Estimated by a model fitted to DFT

Q: What does surrogate r2SCAN+rVV10 give for Im-3m Cr(110) on Pnma Co2Si(001)?
A: The interface separation energy is 4.2 J m⁻².

Q: What does surrogate r2SCAN+rVV10 give for Li (110) on tetragonal BaTiO3 (110) (remark: this method failed a lab check: work of separation)?
A: The interface separation energy is 1.61 J m⁻².

Task: estimate the surrogate r2SCAN+rVV10 result for cubic La (100) on ScS (100).
Answer: interface separation energy 1.66 J m⁻²

Task: estimate the surrogate r2SCAN+rVV10 result for Fe4N (110) on TiSi2 (021) [Cmcm].
Answer: interface separation energy 3.9 J m⁻²

Q: What does surrogate r2SCAN+rVV10 give for BeS (110) on InP (110)?
A: The interface separation energy is 0.28 J m⁻².

Task: estimate the surrogate r2SCAN+rVV10 result for P4/mmm PdHg(101) on C2/m Nb6C5(110).
Answer: interface separation energy 2.49 J m⁻²

Task: estimate the surrogate r2SCAN+rVV10 result for Fe (110) on IrO2 (101).
Answer: interface separation energy 3.97 J m⁻²

Task: estimate the surrogate r2SCAN+rVV10 result for ScNbO4 (010) on AlInN2 (110) [wurtzite (10-10)].
Answer: interface separation energy 1.18 J m⁻²

Q: What does surrogate r2SCAN+rVV10 give for YZn (100) on B (01-12) (remark: this method failed a lab check: work of separation)?
A: The interface separation energy is 4.23 J m⁻².

Q: What does surrogate r2SCAN+rVV10 give for CdSiAs2 (110) on LuN (100)?
A: The interface separation energy is 0.66 J m⁻².

Q: What does surrogate r2SCAN+rVV10 give for Fm-3m Ca(111) on I4/m Ti5Se4(100)?
A: The interface separation energy is 1.06 J m⁻².

Q: What does surrogate r2SCAN+rVV10 give for V (111) on TaP (103)?
A: The interface separation energy is 3.99 J m⁻².